Surrogate-model predictions

| compound | method | remark | result |
|---|---|---|---|
| R3m nickel(II) sulfide (02-21)/Cmce gallium (100) | ML-predicted r²SCAN+rVV10 | - | ideal work of separation (W<sub>sep</sub>) 1.3 J/m² |
| I-42m copper cadmium germanium selenide (001)/R-3m copper aluminum oxide (01-12) | ML-predicted r²SCAN+rVV10 | - | ideal work of separation (W<sub>sep</sub>) 0.6 J/m² |
| Pm-3m niobium monoxide (100)/Fd-3m YRh<sub>2</sub> (100) | ML-predicted r²SCAN+rVV10 | - | ideal work of separation (W<sub>sep</sub>) 3.5 J/m² |
| P-3m1 BaMg<sub>2</sub>Bi<sub>2</sub> (0001)/Pmc2<sub>1</sub> AlGaN<sub>2</sub> (100) [wurtzite (11-20)] | ML-predicted r²SCAN+rVV10 | - | ideal work of separation (W<sub>sep</sub>) 1.2 J/m² |
| Pnma barium cerate (001)/Pnma lanthanum yttrium oxide (001) | ML-predicted r²SCAN+rVV10 | - | ideal work of separation (W<sub>sep</sub>) 2.4 J/m² |
| Pnnm nickel diantimonide (110)/P6<sub>3</sub>/mmc titanium aluminum carbide 312 (0001) | ML-predicted r²SCAN+rVV10 | - | ideal work of separation (W<sub>sep</sub>) 3.7 J/m² |
| P63/mmc Tc(0001) on P42/mnm RuO2(101) | ML-predicted r²SCAN+rVV10 | - | ideal work of separation (W<sub>sep</sub>) 3.6 J/m² |
| Fd-3m YIr2(111) on Cmcm BaPd(010) | ML-predicted r²SCAN+rVV10 | - | ideal work of separation (W<sub>sep</sub>) 2.1 J/m² |
| sodium chloride (001)/cobalt aluminide (110) interface | ML-predicted r²SCAN+rVV10 | this method failed a lab check: a work of adhesion's change between two substrates | separation work 0.3 J/m² |
| Im-3m chromium (110)/Pbam calcium orthostannate (010) | ML-predicted r²SCAN+rVV10 | this method failed a lab check: work of separation | ideal work of separation (W<sub>sep</sub>) 3.5 J/m² |
| Fd-3m bismuth ruthenate (100)/Pm-3m Ni<sub>3</sub>Ge (110) | ML-predicted r²SCAN+rVV10 | - | ideal work of separation (W<sub>sep</sub>) 2.5 J/m² |
| Fm-3m cobalt disilicide (111)/P6<sub>3</sub>/mmc copper scandium oxide (10-10) | ML-predicted r²SCAN+rVV10 | this method failed a lab check: work of separation | ideal work of separation (W<sub>sep</sub>) 1.1 J/m² |
| Fm-3m Pd(110) on R-3m RbSmO2(0001) | ML-predicted r²SCAN+rVV10 | this method failed a lab check: work of separation | ideal work of separation (W<sub>sep</sub>) 0.7 J/m² |
| P6<sub>3</sub>/mmc manganese arsenide (10-10)/R-3m antimony (0001) | ML-predicted r²SCAN+rVV10 | - | ideal work of separation (W<sub>sep</sub>) 0.6 J/m² |
| tetragonal zirconia-structured zirconia (101)/gold (001) interface | ML-predicted r²SCAN+rVV10 | this method failed a lab check: a work of adhesion's change between two substrates | separation work 0.7 J/m² |
| P6<sub>3</sub>/mmc praseodymium (0001)/P6<sub>3</sub>/mmc molybdenum disulfide (0001) | ML-predicted r²SCAN+rVV10 | this method failed a lab check: work of separation | ideal work of separation (W<sub>sep</sub>) 1.4 J/m² |
| calcium tungstate (112)/calcium (111) interface | ML-predicted r²SCAN+rVV10 | this method failed a lab check: a work of adhesion's change between two substrates | separation work 1.2 J/m² |
| Pm-3m scandium trialuminide (100)/Fm-3m neodymium monotelluride (100) | ML-predicted r²SCAN+rVV10 | - | ideal work of separation (W<sub>sep</sub>) 1.3 J/m² |
| Fm-3m platinum (111)/P-3m1 Ag<sub>2</sub>BaS<sub>2</sub> (0001) | ML-predicted r²SCAN+rVV10 | this method failed a lab check: work of separation | ideal work of separation (W<sub>sep</sub>) 1.6 J/m² |
| P4<sub>2</sub>/mnm molybdenum dioxide (100)/C2/m tantalum diantimonide (10-1) | ML-predicted r²SCAN+rVV10 | - | ideal work of separation (W<sub>sep</sub>) 0.6 J/m² |
| P6<sub>3</sub>22 barium aluminate (0001)/F-43m boron nitride (111)B | ML-predicted r²SCAN+rVV10 | - | ideal work of separation (W<sub>sep</sub>) 3.6 J/m² |
| P-3m1 Sb<sub>2</sub>Te (0001)/Pm-3m HoRh (111) | ML-predicted r²SCAN+rVV10 | - | ideal work of separation (W<sub>sep</sub>) 2.2 J/m² |
| P-62m Pt<sub>2</sub>Ge (10-10)/Pmmn Cu<sub>3</sub>Sn (001) | ML-predicted r²SCAN+rVV10 | - | ideal work of separation (W<sub>sep</sub>) 2.5 J/m² |
| R-3m PdCoO<sub>2</sub> (0001)/P-3m1 Co<sub>2</sub>AlSi<sub>2</sub> (0001) | ML-predicted r²SCAN+rVV10 | - | ideal work of separation (W<sub>sep</sub>) 5.1 J/m² |